These calculated values have been blurred a little, so none is exact.

For a magnesium atom occupying a hafnium lattice site adjacent to a tantalum atom occupying a hafnium lattice site in o-HfO2 (No. 29) (remark: some electrons of Mg_Hf–Ta_Hf(-5) may be the host's own; Mg_Hf–Ta_Hf(-5) may not be converged; some electrons of Ta_Hf(-3) may be the host's own), the E_bind (Mg_Hf²⁻ + Ta_Hf³⁻ ⇌ (Mg_Hf–Ta_Hf)⁵⁻, energy released on pairing) expected from approximate r²SCAN is about -0.51 eV.
We report the approximate HSE06 bulk-to-interface segregation energy ΔE_seg (Si0.5Ge0.5 bulk reference) for interstitial H at the Si0.5Ge0.5/Ge(001) interface (incorporated dose: 1.55x10^14 at/cm2) (remark: the alloy is an ordered stand-in) as about 0.1 eV.
For La on Hf's site next to Zr on Hf's site in HfO2 (Pca21), we find the approximate HSE06 E_bind (neutral pair from neutral constituents, energy released on pairing) to be 0.1 eV.
The approximate HSE06+SOC E_seg relative to the bulk for a substitutional sulfur impurity at the amorphous-Ti0.50Si0.50-on-Si contact (sample 11, atomic plane 1, Si site 3, first shell of 6 Ti and 2 Si) is about -2.9 eV.
Applied to a magnesium atom occupying a hafnium lattice site adjacent to copper in an interstitial position in monoclinic HfO2, approximate HSE06 gives the E_bind (Mg_Hf⁰ + Cu_i²⁺ ⇌ (Mg_Hf–Cu_i)²⁺, energy released on pairing) as 0.85 eV.
The approximate HSE06 result for the transition level ε(+/0) measured from the VBM of a boron atom occupying a carbon lattice site adjacent to antisite silicon on the carbon sublattice in 4H-SiC is about 1.37 eV.
What does approximate HSE06 give for the E_bind (Fermi level at the host's own trapped hole's level, energy released on pairing) of a sodium atom occupying a calcium lattice site adjacent to an yttrium atom occupying a calcium lattice site in fluorite CaF2? about -0.17 eV.
Property: VBM of the first layer relative to the second layer; system: the In0.875Ga0.125As0.4375Sb0.5625/Ga0.0625Al0.9375Sb heterojunction grown on InAs0.5Sb0.5(001) (remark: a layer has next to no gap); approximate HSE06+SOC value: -0.12 eV.
The approximate HSE06 E_bind (neutral pair from neutral constituents, energy released on pairing) for Hf on In's site next to interstitial O in bixbyite In2O3 (Ia-3) is 0.89 eV.
Note on H migration by the interstitial mechanism in SiC (P63mc, 4H, charge +1): 3D migration energy Em (upper bound) with approximate r²SCAN is 0.9 eV.
With the approximate HSE06 functional, the E_mig within the (0 0 1) plane for Ga_i migration in wurtzite BeO (No. 186, q=+1) works out to 1.3 eV.
In approximate r²SCAN+rVV10 with HSE06 band edges, the CBM of the top layer relative to the bottom layer associated with SnS on In2Se3-down is about 1.3 eV.
